# Surrogate-model predictions for materials that may not exist (not simulated directly)

We ran ML-hybrid DFT (HSE06) on Ca6Sr4B5F35 (space group Cm) and found that its n_max − n_min is 0.004.
We ran ML-r2SCAN and r2SCAN+rVV10 on Ba6OSe5 (space group C2/m) and found that its n_max − n_min is 0.005.
We ran ML-hybrid DFT (HSE06) on Ga2Mg3O6 (space group I4/mmm) and found that its n_max − n_min is 0.030.
We ran ML-r2SCANh, of the electrons alone, at long wavelengths on Ti2PbO6 (space group C2/m) and found that its n_max − n_min is 0.191.
We ran ML-r2SCANh, of the electrons alone, at long wavelengths on Mn4BeTe4Se (space group P3m1) and found that its n_max − n_min is 0.039.
When GeSiSb2As2 (space group P-1) is calculated with ML-r2SCAN and r2SCAN+rVV10, the n_max − n_min is 0.542.
When Hg2TiO4 (space group C2/c) is calculated with ML-r2SCAN, of the electrons alone, at long wavelengths, the n_max − n_min is 0.339.
We ran ML-r2SCAN, of the electrons alone, at long wavelengths on K2SrSi2O6 (space group C2/m) and found that its n_max − n_min is 0.028.
When Na2RbBO3 (space group Pmmn) is calculated with ML-DFT (r2SCAN), the n_max − n_min is 0.044.
We ran ML-hybrid DFT (HSE06) on TiZrSO6 (space group P2/c) and found that its n_max − n_min is 0.179.
We ran ML-r2SCAN+U and HSE06 on MnCd6O8 (space group Fm-3m) and found that its n_max − n_min is 0.000.
When YRbSiSe4 (space group P21) is calculated with ML-DFT (r2SCAN), the n_max − n_min is 0.319.
When SnAg2HfLi2F12 (space group Fdd2) is calculated with ML-r2SCAN0, of the electrons alone, at long wavelengths, the n_max − n_min is 0.016.
When MoK3O5 (space group P3m1) is calculated with ML-hybrid DFT (HSE06), the n_max − n_min is 0.035.
We ran ML-DFT (r2SCAN) on GaNi2Hf2Sb (space group I-42d) and found that its n_max − n_min is 0.009.
We ran ML-DFT (r2SCAN) on InAgSr2O4 (space group P1) and found that its n_max − n_min is 0.079.
We ran ML-DFT (r2SCAN) on HfBa3F10 (space group Cmcm) and found that its n_max − n_min is 0.018.
When InZnLuS3 (space group R3m) is calculated with ML-HSEsol, of the electrons alone, at long wavelengths, the n_max − n_min is 0.071.
We ran ML-hybrid DFT (HSE06) on BiKF4 (space group P21) and found that its n_max − n_min is 0.033.
When ScBi3O6 (space group Cmc21) is calculated with ML-hybrid DFT (HSE06), the n_max − n_min is 0.065.
We ran ML-r2SCAN0, of the electrons alone, at long wavelengths on ScBi3Se6 (space group R-3) and found that its n_max − n_min is 0.274.
When Gd3GaFe3RhO12 (space group P-1) is calculated with ML-hybrid DFT (HSE06), the n_max − n_min is 0.080.
When Ba2Be3F10 (space group C2/m) is calculated with ML-hybrid DFT (HSE06), the n_max − n_min is 0.011.
When SrRb6Cl8 (space group Fm-3m) is calculated with ML-hybrid DFT (HSE06), the n_max − n_min is 0.000.